Estimates, from a fitted model

# ML-estimated energy gap [eV]; ML-estimated average volume per atom [Å³]
Rb3PSe4 (I-43m, no. 217): 2.62, 34
Cd3Sn2Rb2S8: 2.56, 28
InTm4SbS9: 1.89, 22
Pd4MgSe5: 0.58, 19.6
Pr(InSe2)3: 0.99, 26
TlLuSe0.5As1.5 (R-3m, no. 166): 0.45, 25
NbNaS2O7 (Cmc2_1, no. 36): 3.56, 13.8
K2TlCl5: 3.15, 28